{"formula": "rhombohedral Ca12Cu6Rh", "sg": "R-3", "xc": "ML-r2SCAN", "formation energy [eV per atom]": -0.1}
{"formula": "rhombohedral B6YZr12", "sg": "R-3m", "xc": "ML-r2SCAN", "plasma frequency [eV]": 2.4}
{"formula": "DyNiO3", "sg": "Pnma", "xc": "ML-r²SCAN+U", "bulk modulus [GPa]": 195}
{"formula": "CdSe/Mg0.1875Cd0.8125Se, pseudomorphic on Zn0.125Cd0.875Se(001)", "xc": "ML-HSE06+SOC", "remark": "this method failed a lab check", "electron barrier from the first layer into the second [eV]": 0.2}
{"formula": "Ca5Sc24Ag2N19", "sg": "P-31m", "xc": "ML-r2SCAN", "remark": "without LO-TO splitting", "highest zone-center phonon [cm⁻¹]": 588}
{"formula": "cubic scandium monosulphide", "sg": "Fm-3m", "case": "S vacancy migration, path: the easiest", "xc": "ML-r²SCAN on a learned potential's paths", "migration barrier [eV]": 2.2}
{"formula": "monoclinic MgScZn11", "sg": "C2/m", "xc": "ML-r2SCAN", "plasma frequency [eV]": 5.4}
{"formula": "amorphous Al52N48 oxide", "xc": "ML-r2SCAN", "remark": "a learned potential made the glass", "static dielectric constant": 6.9}